Learned estimates of DFT results for real and hypothetical materials (not first-principles results)

Q: What does ML-r2SCAN+rVV10 give for F₈O₂SrV₂ in C2/m, monoclinic?
A: The mh* (∥ c) is 6 m0.

Q: What does ML-r2SCAN give for LaNbO₆Ti in P-31c, trigonal?
A: The mh* (∥ c) is 1.7 m0.

Q: What does ML-r2SCAN give for Al₂Mo₂S₅Te₆Zn₃ in C2, monoclinic?
A: The mh* (∥ c) is 2.3 m0.

Q: What does ML-r2SCAN give for Ca₈Mg₃NiO₁₂ in I4/mmm, tetragonal?
A: The mh* (∥ c) is 3 m0.

Task: estimate the ML-r2SCAN result for LaO₆Rb₃Sb₂ in P-3m1, trigonal.
Answer: mh* (∥ c) 1.6 m0

Task: estimate the ML-r2SCAN result for AuF₆Sr in R-3, rhombohedral.
Answer: mh* (∥ c) 12 m0

Task: estimate the ML-r2SCAN+U result for CoCu₂O₇Sr₂Zr in Ima2, orthorhombic.
Answer: mh* (∥ c) 0.9 m0

Q: What does ML-r2SCAN give for CaScIO6 in P312?
A: The mh* (∥ c) is 6 m0.